## Hf14Nb7W6C26 in P2/m
ML-r²SCAN results
shear sound velocity: 4.0 km s⁻¹